Machine-learning estimates.

ML-r2SCAN predicts that a neutral S vacancy in SnCuPS2 [Cmc21] (S-rich) has a formation energy of 1.6 eV.
ML-r2SCAN predicts that a neutral vacant Au site in Th2Cu7PtAu2 [C2/m] (Au-rich limit) has a formation energy of 1.6 eV.
ML-r2SCAN predicts that a neutral vacant Zr site in Y2Zr3O3N4 [P-421m] (Zr-rich limit) has a formation energy of 9.9 eV.
ML-r²SCAN+rVV10 predicts that a neutral vacant Bi site in CsBiAt4 [I4mm] (Bi-rich limit) has a formation energy of 2.7 eV.
ML-r²SCAN+rVV10 predicts that a neutral vacant Te site in RbCa4ZnGaTe5Se2 [I4/mmm] (Te-rich limit) has a formation energy of 1.9 eV.
ML-r²SCAN+rVV10 gives a neutral Se vacancy in BaCe2Se4 [Pnma] (Se-rich) a formation energy of 4.5 eV.
ML-r2SCAN predicts that a neutral vacant C site in Zr3SiC [Cmcm] (C-rich limit) has a formation energy of 2.7 eV.
ML-r2SCAN gives a neutral O vacancy in LaHf3O [Pmn21] (O-rich) a formation energy of 6.3 eV.
ML-r²SCAN+rVV10 predicts that a neutral vacant Se site in Cu2CdSnTe2Se2 [C2] (Se-rich limit) has a formation energy of 1.9 eV.
ML-r2SCAN predicts that a neutral vacant Pd site in TiPdSi [Pnma] (Pd-rich limit) has a formation energy of 2.6 eV.
ML-r2SCAN gives a neutral vacant Rh site in RhIr3Sb4Se4 [R3] (Rh-rich limit) a formation energy of 3.6 eV.
ML-r²SCAN+U predicts that a neutral V vacancy in MgGaVO4 [Imma] (V-rich) has a formation energy of 5.2 eV.